Machine-learning estimates, not calculations

Task: estimate the ML-predicted r2SCAN+rVV10 result for a film of P6₄22 TaSi₂(101̄0) on R3̄m NaInSe₂(112̄0) (remark: this method failed a lab check: work of separation).
Answer: separation work 1.61 J/m²

Q: What does ML-predicted r2SCAN+rVV10 give for a film of Pm3̄m NiAl(110) on Pm3̄m Pd₃Sn(100)?
A: The separation work is 3.67 J/m².

Task: estimate the ML-predicted r2SCAN+rVV10 result for a film of P2₁3 PdGa(110) on Fm3̄m CaF₂(110) (remark: this method failed a lab check: work of separation).
Answer: separation work 0.62 J/m²

Task: estimate the ML-predicted r2SCAN+rVV10 result for the LaAlO₃(101̄0) (rhombohedral perovskite structure)/Co(0001) interface (remark: this method failed a lab check: a work of adhesion's change between two substrates).
Answer: ideal work of separation (W_sep) 1.24 J/m²

Q: What does ML-predicted r2SCAN+rVV10 give for a film of P3̄m1 Ag₂F(101̄0) on I4/mmm Ca₄As₂O(001) (remark: this method failed a lab check: work of separation)?
A: The separation work is 1.91 J/m².

Q: What does ML-predicted r2SCAN+rVV10 give for a film of I4/m Ti₄O₅(100) on I4₁/a BaMoO₄(101) (remark: this method failed a lab check: work of separation)?
A: The separation work is 1.38 J/m².

Q: What does ML-predicted r2SCAN+rVV10 give for a film of Fm3̄m Li₃Sb(111) on I4/mmm Pr₂O₂Te(101)?
A: The separation work is 0.92 J/m².

Task: estimate the ML-predicted r2SCAN+rVV10 result for a film of I4̄ Ni₃P(100) on Pnnm CuSe₂(101).
Answer: separation work 2.01 J/m²

Task: estimate the ML-predicted r2SCAN+rVV10 result for a film of Fd3̄m NdPt₂(100) on P6₃/mmc WS₂(0001) (remark: this method failed a lab check: work of separation).
Answer: separation work 1.05 J/m²

Task: estimate the ML-predicted r2SCAN+rVV10 result for P42/mnm GeO2(101) on R-3m Ca2AsI(0001).
Answer: separation work 0.31 J/m²

Q: What does ML-predicted r2SCAN+rVV10 give for a film of P4/mmm TaRu(111) on F4̄3m GaP(111)A (remark: this method failed a lab check: work of separation)?
A: The separation work is 3.09 J/m².

Task: estimate the ML-predicted r2SCAN+rVV10 result for P-3m1 CaMg2N2(0001) on P-62m CaAgAs(10-10).
Answer: separation work 1.15 J/m²

Task: estimate the ML-predicted r2SCAN+rVV10 result for a film of Pm3̄m BaMoO₃(110) on Fm3̄m Pd(111).
Answer: separation work 1.68 J/m²

Task: estimate the ML-predicted r2SCAN+rVV10 result for the VN(001) (rock salt structure)/Cr(110) interface (remark: this method has passed no lab check, and failed one on pairs that react).
Answer: ideal work of separation (W_sep) 3.18 J/m²

Q: What does ML-predicted r2SCAN+rVV10 give for the Ti-terminated Ti₂SnC(0001) (211 MAX structure)/AgMg(110) interface (remark: this method has passed no lab check, and failed one on pairs that react)?
A: The ideal work of separation (W_sep) is 2.95 J/m².

Q: What does ML-predicted r2SCAN+rVV10 give for a film of P4₂/mnm CrO₂(100) on P6/mmm TaB₂(101̄1)?
A: The separation work is 2.16 J/m².

Q: What does ML-predicted r2SCAN+rVV10 give for Al(001) on Ga-ended Ti2GaC(0001) (211 MAX structure) (remark: this method has passed no lab check, and failed one on pairs that react)?
A: The ideal work of separation (W_sep) is 2.2 J/m².

Q: What does ML-predicted r2SCAN+rVV10 give for P6/mmm YbSi2(10-11) on P63/mmc Ti2InN(0001)?
A: The separation work is 3.53 J/m².

Task: estimate the ML-predicted r2SCAN+rVV10 result for a film of Pnma FeB(001) on P6₃/mmc Mg(101̄0).
Answer: separation work 2.18 J/m²

Task: estimate the ML-predicted r2SCAN+rVV10 result for a film of P6₃mc Ru₇B₃(112̄0) on Fm3̄m KBr(110) (remark: this method failed a lab check: work of separation).
Answer: separation work 0.79 J/m²

Task: estimate the ML-predicted r2SCAN+rVV10 result for Pnma IrGe(011) on Pnma PtGe(001).
Answer: separation work 3.09 J/m²

Q: What does ML-predicted r2SCAN+rVV10 give for Al3Sc(111) on SrF2(110) (fluorite structure) (remark: this method failed a lab check: a work of adhesion's change between two substrates)?
A: The ideal work of separation (W_sep) is 0.5 J/m².

Q: What does ML-predicted r2SCAN+rVV10 give for a film of Pa3̄ PdAs₂(110) on Pnma PdGe(101)?
A: The separation work is 1.67 J/m².

Task: estimate the ML-predicted r2SCAN+rVV10 result for a film of Fm3̄m NaCl(100) on I4/m Ba₂CaWO₆(110).
Answer: separation work 0.49 J/m²

Task: estimate the ML-predicted r2SCAN+rVV10 result for a film of Pnnm RuSb₂(101) on P4₂/mnm MgTa₂O₆(100).
Answer: separation work 0.6 J/m²

Q: What does ML-predicted r2SCAN+rVV10 give for a film of I4₁md TaP(101) on P6₃/mmc Hf(101̄1)?
A: The separation work is 5.21 J/m².

Task: estimate the ML-predicted r2SCAN+rVV10 result for a film of P6₄22 TaSi₂(101̄1) on Pm3̄m CoGa(111).
Answer: separation work 4.39 J/m²

Q: What does ML-predicted r2SCAN+rVV10 give for a film of P6₃/mmc AlTi₄N₃(0001) on Pa3̄ PdSb₂(111)?
A: The separation work is 3.4 J/m².

Task: estimate the ML-predicted r2SCAN+rVV10 result for a film of Pbcn Mo₂C(101) on R3̄m Sr₂NI(0001) (remark: this method failed a lab check: work of separation).
Answer: separation work 0.64 J/m²

Q: What does ML-predicted r2SCAN+rVV10 give for Pm-3m TbHg(111) on Pm-3m LaZn(100)?
A: The separation work is 2.22 J/m².

Q: What does ML-predicted r2SCAN+rVV10 give for a film of P6₃/mmc Pt₂B(101̄0) on Fd3̄m Ti₂C(111)?
A: The separation work is 5.62 J/m².

Q: What does ML-predicted r2SCAN+rVV10 give for P63/mmc Co(0001) on I-42d ZnCN2(110) (remark: this method failed a lab check: work of separation)?
A: The separation work is 0.96 J/m².